Estimates, from a fitted model

For each compound: ML-estimated fundamental gap [eV]; ML-estimated formation enthalpy [eV per atom]; ML-estimated highest zone-center phonon frequency [cm⁻¹]; ML-estimated optical dielectric constant
In$_4$PbS$_7$, 1.8 -0.69 340 7.9
NaInS$_{1.4}$Se$_{0.6}$, 2.8 -1.04 282 5.6
KGa$_{0.6}$Fe$_{0.4}$Te$_2$, 0.9 -0.73 247 6.6
SrLa$_2$ZnO$_5$, 4.7 -3.19 632 4.22
Ge$_{0.16}$Ba$_{0.84}$O, 3.4 -2.71 501 4.11
WNCl, 2.0 -0.71 759 7.0
CoMn$_3$P$_6$N$_7$S$_6$, 2.6 -0.46 1133 5.5
Si$_{0.25}$Sn$_{0.75}$C, 2.0 0.34 841 8.1
Cu$_2$S$_{0.5}$Se$_{0.5}$O$_5$, 2.5 -1.02 1145 3.54
Rb2SrGeS4, 3.7 -1.46 413 3.96
SiAg$_2$MgSe$_4$, 2.5 -0.63 426 5.8
ZnNiSi2O6, 5.0 -2.51 1034 3.12
Eu$_2$CoGe$_2$S$_6$O, 2.0 -1.37 592 5.3
Li0.04Na0.96SbO3, 3.8 -1.85 757 2.96
Ag$_2$Hg$_3$(GeS$_4$)$_2$, 2.0 -0.33 411 6.7
Mn$_{0.31}$Zn$_{0.69}$GeN$_2$, 2.8 -0.38 817 5.1
Dy2Cs2Sb2Se4O19, 4.1 -1.80 939 3.07
Ba$_{0.85}$Cd$_{0.15}$Cu$_2$GeSe$_4$, 1.8 -0.78 287 7.4
CuIn$_{0.2}$Ga$_{0.8}$S$_{1.88}$Se$_{0.12}$, 2.1 -0.70 373 6.5
Rb$_2$TeI$_2$Br$_4$, 1.7 -1.04 195 5.01
Cs$_2$Ba$_3$(V$_2$O$_7$)$_2$ (space group P2$_1$2$_1$2$_1$), 3.1 -2.77 953 3.22
Nb$_{11}$(CuO$_6$)$_5$, 1.8 -2.45 883 6.3
Rb$_2$CrS$_4$, 1.6 -1.02 530 4.30
CdH$_4$Sr$_3$OF$_3$Cl, 4.8 -2.24 1731 2.87